Estimates, from a fitted model

Columns: ML-estimated electron affinity E_A [eV]; ML-estimated Debye temperature θ_D [kelvin]; ML-estimated formation enthalpy [eV atom⁻¹]; ML-estimated volume per atom [Å^3]; ML-estimated coefficient of thermal conductivity [W/(m K)]
GeH6NCCl3 = 2.88 213 -0.51 14.35 1.01
TaO4 = 4.80 292 -2.03 14.04 4.40
Ru0.94Rh0.06S1.9 = 4.59 535 -0.68 14.67 15.8
Zn0.9Sn1.1N2 = 4.65 441 -0.13 13.55 27.9
Cs3F4Rb = -0.84 184 -2.87 25.7 0.69
Mn2Al3I13 = 2.98 114 -0.81 40.3 0.72
MgSe4SnTl2 = 4.41 156 -0.67 27.5 0.51
VAgN2 = 4.02 384 -0.34 12.08 6.7
Zn0.83Sn1.17N2 = 4.65 432 -0.10 13.55 20.2
BrI3RbTb = 2.37 114 -1.77 41.9 0.489
N0.01C0.99 = 1.19 1974 -0.02 6.12 1130
BeGeP2 = 4.29 554 -0.36 17.40 56
Pmn21 HgH8C2S2N4Cl2 = 3.18 198 -0.22 13.47 0.93
BiCsF4 = 1.60 191 -2.61 19.30 0.65
Cl2H6N4P6Zn = 2.80 282 -0.37 15.47 2.05
Ca0.95Ba0.05Se = 2.37 313 -2.31 26.6 6.2